Learned estimates of DFT results for known or invented materials (not calculations)

Q: What does ML-r²SCAN+rVV10 give for amorphous P38Al33Si29 oxynitride with 38% N (remark: a learned potential made the glass)?
A: The density ρ is 2.84 g cm⁻³.

Task: estimate the ML-r²SCAN+rVV10 result for a-B₂O₃–In₂O₃–MgO (49.6 mol% B₂O₃, 18.5 mol% In₂O₃, 31.9 mol% MgO) (remark: a learned potential made the glass).
Answer: density ρ 3.61 g cm⁻³

Q: What does ML-r²SCAN+rVV10 give for a-TiO₂–HfO₂–Bi₂O₃ (69.7 mol% TiO₂, 27.7 mol% HfO₂, 2.6 mol% Bi₂O₃) (remark: a learned potential made the glass)?
A: The density ρ is 5.85 g cm⁻³.

Task: estimate the ML-r²SCAN+rVV10 result for amorphous Zr oxynitride with 56% N (remark: a learned potential made the glass).
Answer: density ρ 5.59 g cm⁻³

Task: estimate the ML-r²SCAN+rVV10 result for a-WO₃–Ta₂O₅ (67.5 mol% WO₃, 32.5 mol% Ta₂O₅) (remark: a learned potential made the glass).
Answer: density ρ 6.20 g cm⁻³

Q: What does ML-r²SCAN+rVV10 give for a-Hf₁₂Sb₆₃Se₂₅ (at.%) (remark: a learned potential made the glass)?
A: The density ρ is 6.54 g cm⁻³.

Q: What does ML-r²SCAN+rVV10 give for a-In₉Te₅₈Se₃₃ (at.%) (remark: a learned potential made the glass)?
A: The density ρ is 5.47 g cm⁻³.

Task: estimate the ML-r²SCAN+rVV10 result for a-La₂O₃-Ga₂O₃ (molar ratio 78:22) (remark: a learned potential made the glass).
Answer: density ρ 6.03 g cm⁻³